## Tl2In2SiS6 (space group I4/mcm)
ML-r2SCAN+rVV10 results
electron effective mass: 0.46 electron masses

## orthorhombic Ba24 O31 Ru1 S1 Zr3 (space group #25)
ML-r2SCAN meta-GGA results
electron effective mass: 4.4 electron masses

## triclinic Al1 Ba1 Rb2 S2 Se2 (space group #1)
ML-r2SCAN+rVV10 results
electron effective mass: 1.10 electron masses

## orthorhombic Hf1 S1 Se1 (space group #65)
ML-r2SCAN+rVV10 results
electron effective mass: 0.53 electron masses

## monoclinic Fr3 H6 K2 Rb1 (space group #12)
ML-r2SCAN+rVV10 results
electron effective mass: 0.43 electron masses

## orthorhombic Ca3 Mn1 N3 (space group #63)
ML-r2SCAN meta-GGA results
electron effective mass: 1.50 electron masses

## orthorhombic Au1 La4 Li1 O8 (space group #65)
ML-r2SCAN meta-GGA results
electron effective mass: 1.18 electron masses

## triclinic C9H9N3O5 (space group #2)
ML-r2SCAN+rVV10 results
electron effective mass: 7.7 electron masses

## triclinic F7 N1 O1 S1 (space group #1)
ML-r2SCAN meta-GGA results
electron effective mass: 17.5 electron masses

## Ca6N2Te3 (space group I4/mmm)
ML-r2SCAN+rVV10 results
electron effective mass: 0.55 electron masses

## orthorhombic Ge3 Hg1 Mg1 S5 Te2 (space group #26)
ML-r2SCAN+rVV10 results
electron effective mass: 0.32 electron masses

## orthorhombic Cr2 Pr1 S8 Y1 (space group #22)
ML-r2SCAN+U results
electron effective mass: 1.94 electron masses

## monoclinic Co(H2PO4)2·2H2O (space group #14)
ML-r2SCAN meta-GGA results
electron effective mass: 47 electron masses

## monoclinic F6 Pb1 Tc1 (space group #12)
ML-r2SCAN meta-GGA results
electron effective mass: 15.8 electron masses

## orthorhombic Cs8 Li4 Na1 Rb3 Te8 (space group #72)
ML-r2SCAN+rVV10 results
electron effective mass: 0.35 electron masses

## trigonal Bi1 O9 Pt3 Rh1 (space group #147)
ML-r2SCAN meta-GGA results
electron effective mass: 1.41 electron masses